A machine-learned model estimated all of the following values to approximate the stated functional; they are not calculations or measurements. Some random noise has been added.

With the surrogate r2SCAN functional, the solute segregation energy (energy with the dopant at its preferred interface site less that with it in the semiconductor) for an interface between HfW$_2$ (relaxed from COD 1538989) and Si (110) containing Al on a host lattice site (remark: an idealized interface) works out to -1.52 eV.
Note that the surrogate HSE06 binding energy Eb (neutral pair from neutral constituents, energy released on pairing) for Na on Si's site next to interstitial H in zinc-blende SiGe (F-43m, an ordered alloy) is about 2.27 eV.
We consider the Cr (110)/VC (001) interface with 1.0e15 Cl atoms per square centimetre (remark: not checked against measurements), for which the surrogate r2SCAN work of separation after relaxation is 0.0 J m⁻².
We consider Ni (111) deposited over an amount of Cl equivalent to 0.38 ML on PtCoO$_2$ (01$\bar{1}$2) (remark: this method has passed no lab check, and failed one on pairs that react), for which the surrogate r2SCAN+rVV10 relaxed adhesion energy (work per area to split the interface, minimized over which surface keeps the impurity) is about 0.6 J m⁻².
The entry for a vacancy whose nearest neighbours include one Al in diamond cubic elemental silicon with one Ni atom in an interstitial position attached (remark: all defects neutral) records the surrogate HSE06 interstitial trapping energy as 2.9 eV.
